# Neural-network predictions

Q: What does ML-r2SCAN+rVV10 with HSE06 band edges give for Ca<sub>2</sub>Al<sub>2</sub>O<sub>5</sub>(110) deposited on FeP<sub>2</sub>(101)?
A: The valence offset (film less substrate) is -1.17 eV.

Task: estimate the ML-r2SCAN+rVV10 with HSE06 band edges result for NaCl(110) deposited on SnO(001).
Answer: valence offset (film less substrate) -3.39 eV

Q: What does ML-r2SCAN+rVV10 with HSE06 band edges give for Na<sub>3</sub>P(0001) deposited on WSe<sub>2</sub>(0001)?
A: The valence offset (film less substrate) is 0.84 eV.

Q: What does ML-r2SCAN+rVV10 with HSE06 band edges give for Fm-3m LiBr(100) on P21/m PbTi3O7(001)?
A: The valence offset (film less substrate) is 0.09 eV.

Q: What does ML-r2SCAN+rVV10 with HSE06 band edges give for tetragonal ZrO<sub>2</sub>(001) deposited on Mg<sub>2</sub>NF(001)?
A: The valence offset (film less substrate) is -2.84 eV.

Task: estimate the ML-r2SCAN+rVV10 with HSE06 band edges result for I41/amd BaCu2O2(001) on F-43m GaAs(111)B.
Answer: valence offset (film less substrate) -1.04 eV

Task: estimate the ML-r2SCAN+rVV10 with HSE06 band edges result for cubic CdS(110) deposited on K<sub>2</sub>PtS<sub>2</sub>(001).
Answer: valence offset (film less substrate) -1.98 eV

Task: estimate the ML-r2SCAN+rVV10 with HSE06 band edges result for PbSe(110) deposited on MgF<sub>2</sub>(100).
Answer: valence offset (film less substrate) 6.33 eV

Q: What does ML-r2SCAN+rVV10 with HSE06 band edges give for RuS<sub>2</sub>(100) deposited on BaSnO<sub>3</sub>(110)?
A: The valence offset (film less substrate) is 1.61 eV.

Q: What does ML-r2SCAN+rVV10 with HSE06 band edges give for Bi<sub>4</sub>Te<sub>3</sub>(10-14) deposited on MgAl<sub>2</sub>Se<sub>4</sub>(0001)?
A: The valence offset (film less substrate) is 1.06 eV.

Task: estimate the ML-r2SCAN+rVV10 with HSE06 band edges result for cubic CdS(110) deposited on trigonal GeO<sub>2</sub>(10-10), lattice match 4.
Answer: valence offset (film less substrate) 2.15 eV

Q: What does ML-r2SCAN+rVV10 with HSE06 band edges give for Na<sub>2</sub>PtO<sub>2</sub>(011) deposited on tetragonal HfO<sub>2</sub>(101)?
A: The valence offset (film less substrate) is 3.09 eV.

Q: What does ML-r2SCAN+rVV10 with HSE06 band edges give for GdScO<sub>3</sub>(001) deposited on Lu<sub>2</sub>Si<sub>2</sub>O<sub>7</sub>(010) (remark: 4f levels left out)?
A: The valence offset (film less substrate) is 0.72 eV.

Task: estimate the ML-r2SCAN+rVV10 with HSE06 band edges result for InS(010) deposited on CoAl<sub>2</sub>O<sub>4</sub>(110).
Answer: valence offset (film less substrate) 0.85 eV

Task: estimate the ML-r2SCAN+rVV10 with HSE06 band edges result for MgSe<sub>2</sub>(110) deposited on MnF<sub>2</sub>(100), lattice match 2.
Answer: valence offset (film less substrate) 1.60 eV

Task: estimate the ML-r2SCAN+rVV10 with HSE06 band edges result for P63/mmc LiO(11-20) on Cmce Ba2PdF6(100).
Answer: valence offset (film less substrate) 0.87 eV